Estimated by a model fitted to DFT

surrogate r2SCAN+rVV10 predicts that Fm-3m Rb2O(111) on R-3m CsICl2(11-20) has a W$_{sep}$ of 0.6 J m⁻².
surrogate r2SCAN+rVV10 predicts that orthorhombic BaCl$_2$(100) covered by P-AuBr(001) has a W$_{sep}$ of 0.2 J m⁻².
surrogate r2SCAN+rVV10 predicts that cubic YNiBi(100) covered by cubic KHgF$_3$(110) has a W$_{sep}$ of 2.8 J m⁻².
surrogate r2SCAN+rVV10 gives orthorhombic LiC(011) covered by hexagonal La(0001) (remark: this method failed a lab check: work of separation) a W$_{sep}$ of 1.1 J m⁻².
surrogate r2SCAN+rVV10 predicts that Imma BaAg2(011) on Pnma Ir3Si4(100) has a W$_{sep}$ of 1.8 J m⁻².
surrogate r2SCAN+rVV10 gives Fm-3m Pt(111) on P-3m1 MgO2H2(0001) (remark: this method failed a lab check: work of separation) a W$_{sep}$ of 0.5 J m⁻².
surrogate r2SCAN+rVV10 gives cubic BP(110) covered by bcc Li(100) (remark: this method failed a lab check: work of separation) a W$_{sep}$ of 2.3 J m⁻².
surrogate r2SCAN+rVV10 predicts that L-Mg$_2$NF(101) covered by AlB2-type YbSi$_2$(10$\bar{1}$1) (remark: this method failed a lab check: work of separation) has a W$_{sep}$ of 1.2 J m⁻².
surrogate r2SCAN+rVV10 gives rock-salt LiF(100) covered by β-BeO$_2$H$_2$(001) a W$_{sep}$ of 0.3 J m⁻².
surrogate r2SCAN+rVV10 gives cubic CsBr(100) covered by tetragonal NbP(001) (remark: this method failed a lab check: work of separation) a W$_{sep}$ of 0.7 J m⁻².
surrogate r2SCAN+rVV10 gives cubic InP(110) covered by pyrite-type CuS$_2$(100) (remark: this method failed a lab check: work of separation) a W$_{sep}$ of 0.6 J m⁻².
surrogate r2SCAN+rVV10 gives hexagonal CuAlO$_2$(10$\bar{1}$0) covered by orthorhombic Cu$_2$GeTe$_3$(010) (remark: this method failed a lab check: work of separation) a W$_{sep}$ of 0.4 J m⁻².